Surrogate-model predictions

Q: What does ML-predicted r2SCAN+rVV10 give for a film of Si3Ge(112) [diamond structure (110)] on Ge(110)?
A: The ideal work of separation is 3 J/m^2.

Q: What does ML-predicted r2SCAN+rVV10 give for a film of MgSiAs2(001) on Cu2CdGeTe4(001)?
A: The ideal work of separation is 0.8 J/m^2.

Q: What does ML-predicted r2SCAN+rVV10 give for a film of NbB2(10-11) on Ti2GaN(0001)?
A: The ideal work of separation is 4.6 J/m^2.

Task: estimate the ML-predicted r2SCAN+rVV10 result for a film of CoSi2(110) on ZnF2(110) (remark: this method failed a lab check: work of separation).
Answer: ideal work of separation 0.9 J/m^2

Task: estimate the ML-predicted r2SCAN+rVV10 result for Pm-3n Nb3Au(110) on P63/mmc Ti2GaC(0001).
Answer: ideal work of separation 4.1 J/m^2

Task: estimate the ML-predicted r2SCAN+rVV10 result for a film of PtSi(101) on PdAs2(111).
Answer: ideal work of separation 2.2 J/m^2

Task: estimate the ML-predicted r2SCAN+rVV10 result for a film of ZnAs2(100) on TbN(100).
Answer: ideal work of separation 0.8 J/m^2

Task: estimate the ML-predicted r2SCAN+rVV10 result for a film of K2UO4(001) on AgYTe2(001).
Answer: ideal work of separation 0.2 J/m^2

Task: estimate the ML-predicted r2SCAN+rVV10 result for a film of AlB2(0001) on LaOF(101) (remark: this method failed a lab check: work of separation).
Answer: ideal work of separation 1.2 J/m^2

Q: What does ML-predicted r2SCAN+rVV10 give for a film of LaSn3(110) on Ca3GeO(121) (remark: this method failed a lab check: work of separation)?
A: The ideal work of separation is 1.4 J/m^2.

Task: estimate the ML-predicted r2SCAN+rVV10 result for a film of LiGa(110) on Mo5Si3(101).
Answer: ideal work of separation 2.6 J/m^2

Task: estimate the ML-predicted r2SCAN+rVV10 result for Fm-3m Pd(110) on R-3m Bi(01-12).
Answer: ideal work of separation 2.6 J/m^2

Task: estimate the ML-predicted r2SCAN+rVV10 result for a film of FeCo(110) on Co2AlSi2(01-11).
Answer: ideal work of separation 4 J/m^2

Q: What does ML-predicted r2SCAN+rVV10 give for a film of MoB2(10-14) on InS(100) (remark: this method failed a lab check: work of separation)?
A: The ideal work of separation is 1.2 J/m^2.

Q: What does ML-predicted r2SCAN+rVV10 give for Im-3m Na(100) on P21/m Ir4Si5(001)?
A: The ideal work of separation is 1.4 J/m^2.

Task: estimate the ML-predicted r2SCAN+rVV10 result for Fd-3m YRh2(110) on Pnnm RuSb2(110) (remark: this method failed a lab check: work of separation).
Answer: ideal work of separation 2.7 J/m^2

Task: estimate the ML-predicted r2SCAN+rVV10 result for a film of Os(0001) on CsPbF3(110) (remark: this method failed a lab check: work of separation).
Answer: ideal work of separation 0.9 J/m^2

Task: estimate the ML-predicted r2SCAN+rVV10 result for a film of TaNi2(110) on ScN(100) (remark: this method failed a lab check: work of separation).
Answer: ideal work of separation 2.3 J/m^2

Task: estimate the ML-predicted r2SCAN+rVV10 result for a film of MgI2(0001) on SiO2(001) (P41212).
Answer: ideal work of separation 0.3 J/m^2

Q: What does ML-predicted r2SCAN+rVV10 give for the Os(0001)/Ta-terminated tungsten carbide-structured TaN(0001) interface (remark: this method has passed no lab check, and failed one on pairs that react)?
A: The ideal work of separation is 6.7 J/m^2.

Q: What does ML-predicted r2SCAN+rVV10 give for a film of Tm2O2S(0001) on ZnSb(001)?
A: The ideal work of separation is 0.8 J/m^2.

Q: What does ML-predicted r2SCAN+rVV10 give for a film of InS(101) on hexagonal GaN(10-10)?
A: The ideal work of separation is 1.4 J/m^2.

Task: estimate the ML-predicted r2SCAN+rVV10 result for a film of CaZnF4(001) on Tm2O2S(01-11).
Answer: ideal work of separation 1 J/m^2

Task: estimate the ML-predicted r2SCAN+rVV10 result for Pm-3m FeNi3(111) on Pm-3m VTc(111).
Answer: ideal work of separation 4.6 J/m^2

Task: estimate the ML-predicted r2SCAN+rVV10 result for a film of Ba2ZnSb2(010) on Cs2O(0001).
Answer: ideal work of separation 0.2 J/m^2

Q: What does ML-predicted r2SCAN+rVV10 give for a film of RbBr(100) on SrTiO3(100)?
A: The ideal work of separation is 0.4 J/m^2.

Task: estimate the ML-predicted r2SCAN+rVV10 result for a film of Co2FeGa(100) on PtGe2(110).
Answer: ideal work of separation 3.1 J/m^2

Q: What does ML-predicted r2SCAN+rVV10 give for R3m MoS2(0001) on P41212 SiO2(101)?
A: The ideal work of separation is 0.6 J/m^2.

Q: What does ML-predicted r2SCAN+rVV10 give for a film of K2Te(111) on IrF3(0001)?
A: The ideal work of separation is 1.1 J/m^2.

Q: What does ML-predicted r2SCAN+rVV10 give for a film of PtSn2(110) on Rh(111)?
A: The ideal work of separation is 3.1 J/m^2.

Task: estimate the ML-predicted r2SCAN+rVV10 result for a film of Cu2SnTe3(101) on MoP(0001).
Answer: ideal work of separation 2.8 J/m^2

Task: estimate the ML-predicted r2SCAN+rVV10 result for a film of RuB2(110) on MoP(0001).
Answer: ideal work of separation 5.3 J/m^2